Estimated by a model fitted to DFT

{"formula": "θ-Al2O3", "sg": "C2/m", "case": "nearest-neighbour configuration of H at an interstitial site and the Li_i defect", "xc": "surrogate HSE06", "binding energy when E_F lies at the conduction band's bottom [eV]": 0.56}
{"formula": "bixbyite In2O3", "case": "nearest-neighbor pair of a Na atom at an interstitial site and Mn substituting for In", "xc": "ML-estimated HSE06", "remark": "shallow levels aren't counted", "transition level above valence band (+2/+1) [eV]": 1.04}
{"formula": "SiC", "sg": "F-43m", "case": "I migration by the interstitial mechanism, 3C, charge -1", "xc": "ML-estimated r2SCAN", "kinetic barrier to long-range diffusion [eV]": 1.46}
{"formula": "zinc-blende CdTe", "case": "diffusing W interstitials carrying total charge 0", "xc": "ML-estimated r2SCAN", "hopping barrier for long-range diffusion [eV]": 0.97}
{"formula": "bulk 2H-MoS2", "case": "complex of a molybdenum vacancy and interstitial oxygen", "xc": "ML-estimated HSE06", "pair binding energy for a Fermi level at the valence band's top [eV]": 1.03}
{"formula": "BN", "sg": "P63/mmc", "case": "interstitial Au diffusion, hexagonal, charge 0", "xc": "surrogate r2SCAN", "activation energy for migration [eV]": 0.22}
{"formula": "monoclinic ZrO2", "case": "H atom at an interstitial site beside Te at an O site", "xc": "ML-HSE06", "neutral-state association energy [eV]": 0.49}
{"formula": "monoclinic HfO2", "sg": "P21/c", "case": "C at an O site paired with Li in place of one Hf atom", "xc": "estimated HSE06", "remark": "shallow levels aren't counted", "+5/+3 ionization level above the VBM [eV]": 1.29}
{"formula": "bixbyite Y2O3", "case": "I on O's site next to interstitial Cl", "xc": "ML-HSE06", "neutral-state association energy [eV]": 3.08}
{"formula": "ZnTe", "sg": "F-43m", "case": "Ta in interstitial configuration carrying total charge +4, zinc-blende", "xc": "ML-estimated HSE06", "rate-limiting migration barrier [eV]": 1.72}
{"formula": "AlN", "case": "interstitial Mn atom [0], wurtzite", "xc": "surrogate r2SCAN", "kinetic barrier to long-range diffusion [eV]": 1.23}
{"formula": "zinc-blende BAs", "case": "titanium replacing a boron atom beside a La_B substitution", "xc": "estimated HSE06", "fixed-charge binding energy (q = 0) [eV]": 0.21}
{"formula": "Nb", "sg": "Im-3m", "case": "vacancy-assisted Fe on Nb sites (with V_Nb), bcc", "xc": "ML-estimated r2SCAN", "kinetic barrier to long-range diffusion [eV]": 1.14}
{"formula": "orthorhombic Si2N2O", "case": "Ca_Si-Cl_i complex", "xc": "ML-estimated HSE06", "remark": "shallow levels aren't counted", "ε(+2/+1) above the valence band maximum [eV]": 0.03}
{"formula": "low quartz (SiO2)", "case": "Cd on Si's site next to interstitial Li", "xc": "ML-predicted HSE06", "complex binding energy, Cd_Si(-2) + Li_i(+1) → Cd_Si–Li_i(-1) [eV]": 2.74}
{"formula": "crystalline InGaZnO4, with Ga and Zn ordered in rows", "case": "nearest-neighbour configuration of Sb substituting for In and the Sr_Ga substitutional defect", "xc": "ML-estimated HSE06", "remark": "shallow levels aren't counted", "transition level for +2/+1 relative to the VBM [eV]": 0.22}
{"formula": "anatase TiO2", "case": "Ga_O-Ni_i complex", "xc": "ML-HSE06", "fixed-charge binding energy for Ga_O(+3) + Ni_i(+2) → Ga_O–Ni_i(+5) [eV]": -0.23}
{"formula": "HfZrO4", "sg": "Pc", "case": "F-on-O substitution immediately neighbouring one Zn atom in place of a host Hf atom, an ordered alloy", "xc": "surrogate HSE06", "binding energy (positive if they attract) (F_O(+1) + Zn_Hf(0) → F_O–Zn_Hf(+1)) [eV]": 0.53}
{"formula": "C", "sg": "Fd-3m", "case": "nearest-neighbor pair of interstitial C and Mo replacing a C atom", "xc": "ML-HSE06", "remark": "shallow levels aren't counted", "energy of the +1/0 transition above the valence band top [eV]": 2.1}
{"formula": "SiGe, ordered as zinc blende (the real alloy is random)", "case": "Sn on the Si sublattice paired with a vacancy on the Ge sublattice at nearest-neighbour distance", "xc": "ML-HSE06", "remark": "shallow levels aren't counted", "0/-1 thermodynamic level (from VBM) [eV]": 0.5}
{"formula": "zinc-blende ZnSe", "case": "As on Se's site next to Ti on Zn's site", "xc": "ML-estimated HSE06", "binding energy in the neutral charge state [eV]": 1.88}
{"formula": "zinc-blende GaP", "sg": "F-43m", "case": "single P vacancy paired with the P vacancy at nearest-neighbour distance", "xc": "ML-predicted HSE06", "remark": "shallow levels aren't counted", "ε(+2/0) − E_V [eV]": 0.69}
{"formula": "germanium", "case": "Pd_Ge with a neighbouring V_Ge in the 0 charge state", "xc": "ML-r2SCAN", "migration barrier [eV]": 0.92}
{"formula": "litharge-type SnO", "case": "Ti-on-Sn substitution and substitutional S on the O site side by side", "xc": "estimated HSE06", "pair binding energy for a Fermi level at the valence band's top [eV]": 0.03}